Neural-network predictions

CsLi₂Sb (Fm-3m) by ML-r2SCAN => electron effective mass 0.38 m_e
CsSi (P-43n) by ML-r2SCAN => electron effective mass 1.16 m_e
ordered In₀.₅Ga₀.₅S (P2/m) by ML-r2SCAN+rVV10 => electron effective mass 0.32 m_e
monoclinic Li₃AlF₆ by ML-r2SCAN => electron effective mass 0.67 m_e
Sr₂ScBiAs₄O₁₆ (P2₁) by ML-r2SCAN => electron effective mass 2.62 m_e
BaNi3P2O8(OH)2 (R-3m) by ML-r2SCAN+U => electron effective mass 17.9 m_e
CdSb2 (P43212) by ML-r2SCAN+rVV10 => electron effective mass 0.256 m_e
TlI₂H (C2/m) by ML-r2SCAN+U+rVV10 => electron effective mass 0.44 m_e